Q: What does ML-r2SCAN give for the interchange of one Mg atom and one Ta atom in Mg3Ta2O8 in Cmce (charge: 0)?
A: The ΔE for site exchange of a nearby atom pair is 3.66 eV.

Q: What does ML-r2SCAN give for the interchange of one Na atom and one B atom in NaZnCd4BS7 in Imm2 (charge: 0)?
A: The ΔE for site exchange of a nearby atom pair is 1.99 eV.

Q: What does ML-r2SCAN give for the interchange of one H atom and one C atom in C4H8CdO6 in P21/c (charge: 0)?
A: The ΔE for site exchange of a nearby atom pair is 1.19 eV.

Q: What does ML-r2SCAN give for N and O on each other's sites in Sr(NO3)2 in Pa-3 (charge: 0)?
A: The ΔE for site exchange of a nearby atom pair is 6.30 eV.

Q: What does ML-r2SCAN give for the interchange of one Au atom and one Sn atom in AuSn3 in Im-3 (charge: 0)?
A: The ΔE for site exchange of a nearby atom pair is 1.09 eV.

Q: What does ML-r2SCAN give for Cr and P on each other's sites in CrP in Fm-3m (charge: 0)?
A: The ΔE for site exchange of a nearby atom pair is 5.83 eV.

Task: estimate the ML-r2SCAN result for the interchange of one Hf atom and one Zr atom in Ca2Hf16Zr6Cu5Rh15 in P4mm (charge: 0).
Answer: ΔE for site exchange of a nearby atom pair -0.24 eV

Q: What does ML-r2SCAN give for the interchange of one Co atom and one Ni atom in NiCo in P4/mmm (charge: 0)?
A: The ΔE for site exchange of a nearby atom pair is 0.18 eV.

Task: estimate the ML-r2SCAN result for Os and Sb on each other's sites in OsSb in Pnma (charge: 0).
Answer: ΔE for site exchange of a nearby atom pair 2.93 eV

Task: estimate the ML-r2SCAN result for the interchange of one As atom and one Zr atom in Zr2As4C5 in Cm (charge: 0).
Answer: ΔE for site exchange of a nearby atom pair 3.70 eV

Q: What does ML-r2SCAN give for the interchange of one Ag atom and one Sn atom in SrAgSn3 in Cmcm (charge: 0)?
A: The ΔE for site exchange of a nearby atom pair is 0.36 eV.

Task: estimate the ML-r2SCAN result for the interchange of one Sb atom and one Te atom in Ba4SbTe2 in I41/amd (charge: 0).
Answer: ΔE for site exchange of a nearby atom pair 0.02 eV

Task: estimate the ML-r2SCAN result for the interchange of one Tl atom and one Y atom in YTlO3 in P63cm (charge: 0).
Answer: ΔE for site exchange of a nearby atom pair 1.26 eV

Task: estimate the ML-r2SCAN result for Ba and Rh on each other's sites in Ba6In4SiRh6 in Fm-3m (charge: 0).
Answer: ΔE for site exchange of a nearby atom pair 2.99 eV

Q: What does ML-r2SCAN give for the interchange of one Pd atom and one Y atom in Y2Pd in Pnma (charge: 0)?
A: The ΔE for site exchange of a nearby atom pair is 2.55 eV.

Task: estimate the ML-r2SCAN result for Si and Sb on each other's sites in ScSiSb2 in P4/nmm (charge: 0).
Answer: ΔE for site exchange of a nearby atom pair 0.88 eV